Every entry in this file is a machine-learned estimate of what the listed functional would return, not a calculated or measured result. Some random noise has been added.

The complex binding energy (sum of the two neutral formation energies minus that of the neutral pair) that ML-estimated HSE06 assigns to C occupying one Ge site as a nearest neighbour of one Mn atom in place of a host Ge atom in germanium is 0.5 eV.
Using ML-estimated r2SCAN, we find that the relaxed separation work for CoAl(110) deposited over Cl at a dose of 8.2e14 cm^-2 on WSi-ended W5Si3(110) (W5Si3 structure) (remark: not checked against measurements) is 0.2 J/m².
ML-estimated r2SCAN puts the segregation energy per dopant atom for Sb at a site normally held by Si at the interface that Si(001) forms with Ta2B (remark: an idealized interface) at -0.6 eV.
ML-estimated HSE06 defect binding energy (pair and separate parts all uncharged, positive means bound) for Sb occupying one O site as a nearest neighbour of one Pt atom in place of a host Hf atom in hafnon, HfSiO4: 4.78 eV.
